Task: estimate the ML-HSE06+SOC result for the In0.0625Al0.8125Ga0.125N/Ga0.4375Al0.5625N interface (substrate: InN(0001)) (remark: this method failed a lab check).
Answer: band offset VBM(In0.0625Al0.8125Ga0.125N) − VBM(Al0.5625Ga0.4375N) -0.1 eV